Fr6Bi4I9Cl9 [P-1] by ML-r2SCAN+rVV10 (remark: without LO-TO splitting) => highest zone-center phonon 234 cm⁻¹
TaNbGe4N3 [P4/nmm] by ML-r²SCAN (remark: without LO-TO splitting) => highest zone-center phonon 709 cm⁻¹
C5H4PdN2O5 [P21] by ML-r2SCAN+rVV10 (remark: without LO-TO splitting) => highest zone-center phonon 3516 cm⁻¹
Bi4MoO9 [P42/mnm] by ML-r²SCAN (remark: without LO-TO splitting) => highest zone-center phonon 832 cm⁻¹
Zn4O2NF [P21/m] by ML-r²SCAN (remark: without LO-TO splitting) => highest zone-center phonon 698 cm⁻¹
BaZnO2 [R-3m] by ML-r²SCAN (remark: without LO-TO splitting) => highest zone-center phonon 743 cm⁻¹
Ca2AuSb [Pban] by ML-r2SCAN+rVV10 (remark: without LO-TO splitting) => highest zone-center phonon 199 cm⁻¹
CdPtScTe2Se [Cmcm] by ML-r2SCAN+rVV10 (remark: without LO-TO splitting) => highest zone-center phonon 223 cm⁻¹
CaMg3Hg2S6 [P-43m] by ML-r²SCAN (remark: without LO-TO splitting) => highest zone-center phonon 348 cm⁻¹
Sr3Y2Np3Sc3O21 [P-31c] by ML-r²SCAN (remark: without LO-TO splitting) => highest zone-center phonon 770 cm⁻¹
Ge6H4N10S2Zn [P-4m2] by ML-r2SCAN+rVV10 (remark: without LO-TO splitting) => highest zone-center phonon 3333 cm⁻¹
CaGa2ZrO6 [P21/c] by ML-HSE (remark: without LO-TO splitting) => highest zone-center phonon 787 cm⁻¹
BaCa2AgF8 [P-1] by ML-r2SCAN0 (remark: without LO-TO splitting) => highest zone-center phonon 457 cm⁻¹
Pb2(SeO4)F2 [C2/c] by ML-r²SCAN (remark: without LO-TO splitting) => highest zone-center phonon 853 cm⁻¹
Cu2B2TeSe3 [C2] by ML-r²SCAN (remark: without LO-TO splitting) => highest zone-center phonon 574 cm⁻¹
BiMoO4F [P21/c] by ML-r²SCAN (remark: without LO-TO splitting) => highest zone-center phonon 932 cm⁻¹
Sr2Ir2O7 [Cmc21] by ML-HSE (remark: without LO-TO splitting) => highest zone-center phonon 744 cm⁻¹
Ca2Sn [Pnma] by ML-r²SCAN (remark: without LO-TO splitting) => highest zone-center phonon 211 cm⁻¹
KMn3 [Pm-3m] by ML-r²SCAN (remark: without LO-TO splitting) => highest zone-center phonon 243 cm⁻¹
Ni2GeF8 [C2/m] by ML-r2SCAN+U (remark: without LO-TO splitting) => highest zone-center phonon 662 cm⁻¹
Mg2TeS [P3m1] by ML-r2SCAN+rVV10 (remark: without LO-TO splitting) => highest zone-center phonon 341 cm⁻¹
InP2 [P-3m1] by ML-r2SCAN+U+rVV10 (remark: without LO-TO splitting) => highest zone-center phonon 428 cm⁻¹
TlFeV2O7 [P3112] by ML-r2SCAN+U (remark: without LO-TO splitting) => highest zone-center phonon 978 cm⁻¹
Rb2NiAuO4 [Cm] by ML-r2SCAN+U (remark: without LO-TO splitting) => highest zone-center phonon 704 cm⁻¹